Rough figures, taken from calculations and perturbed at random

θ-Al2O3, magnesium-silicon pair (Mg_{Al}–Si_{Al}) by approximate DFT-HSE06 => E_bind (positive = bound) for (Mg_{Al}–Si_{Al}) (q = +1) formed from Mg_{Al} (q = 0) + Si_{Al} (q = +1) 0.6 eV
monoclinic ZrO2 (P21/c), Ca on Zr's site next to Ta on Zr's site by approximate DFT-HSE06 (remark: the host may rearrange around Ca_Zr–Ta_Zr(+1)) => (1-/1+) CTL above the VBM 1.58 eV
hexagonal GaN, carbon-oxygen pair (C_{Ga}–O_{N}) by approximate DFT-HSE06 => E_bind (positive = bound) for neutral defects 1.46 eV
baddeleyite-type HfO2, hydrogen-hydrogen pair (H_{i}–H_{i}) by approximate DFT-HSE06 => (2-/0) CTL above the VBM 4.51 eV